These calculated values have been blurred a little, so none is exact.

In the approximate LDA (VASP, on a learned potential's structure, mesh ang: 32) description of a (10-11) grain boundary in Ru with S for its tight atom, the segregation energy per defect is -0.85 eV.
Note that the approximate DFT (r2SCAN) segregation energy per defect for a Ru (20$\bar{2}$1) grain boundary with interstitial P at site 1 and substitutional O at the loose site is about -1.46 eV.
For the segregation energy per defect of a (10$\bar{1}$1) grain boundary in ruthenium with interstitial carbon at both site 2 and site 3, approximate DFT (r2SCAN) yields about -0.4 eV.
For the C-decorated Cu Σ5(310) grain boundary (one C atom in each of interstitial voids 1 and 3), the approximate LDA (VASP, on a learned potential's structure) segregation energy per defect is -0.9 eV.
Based on approximate DFT (r2SCAN), the segregation energy per defect for a Σ17(223) grain boundary in Ir with C in hole 3 and N for its roomy atom and P for its tight atom is estimated at about -1.3 eV.
Note on a Σ5(210) grain boundary in Cu with O in hole 2, in a 2-fold cell: segregation energy per defect with approximate r2SCAN (VASP, on a learned potential's structure, cutoff ev: 450, mesh ang: 32) is -1.0 eV.
Approximate LDA (Quantum ESPRESSO, on a learned potential's structure) segregation energy per defect for a (10$\bar{1}$4) grain boundary in ruthenium with carbon occupying interstitial position 1: -1.70 eV.
Our approximate r2SCAN (Ansatz, on a learned potential's structure, mesh ang: 32) estimate of the segregation energy per defect for the Ru (10$\bar{1}$5) GB co-doped with C (interstitial positions 1 and 3) and O (small-volume substitutional position) is about -1.54 eV.
For a Σ19(331) grain boundary in Rh with S in hole 1 and N for its roomy atom, the segregation energy per defect expected from approximate HSE06 (Ansatz, on a learned potential's structure, coarse mesh) is about -0.6 eV.
For the Σ5(210) boundary of copper with its most spacious atomic site left vacant in a cell enlarged by a factor of 2, the approximate DFT (r2SCAN) segregation energy per defect is -0.19 eV.
Here the segregation energy per defect for a Σ5(210) grain boundary in Mo with its roomy atom taken out and its tight atom taken out is given by approximate LDA (VASP, on a learned potential's structure) as about -1.8 eV.
For a Σ13(134) grain boundary in Cu with S in hole 1, the approximate LDA (VASP, on a learned potential's structure, mesh ang: 32) segregation energy per defect is about -0.93 eV.
Approximate HSE06 (Ansatz, on a learned potential's structure, mesh ang: 24) puts the segregation energy per defect for a Σ7 (123) boundary in rhodium with oxygen occupying interstitial position 2 at about -0.18 eV.
At the approximate DFT (r2SCAN) level, the segregation energy per defect for the Σ3(112) molybdenum grain boundary with oxygen in interstice 1 and sulfur replacing the host atom at the tight site is -1.5 eV.
For the segregation energy per defect of a Σ9(114) grain boundary in Ir with its roomy atom taken out and its tight atom taken out, in a 2-fold cell, approximate DFT (r2SCAN) yields about 0.26 eV.
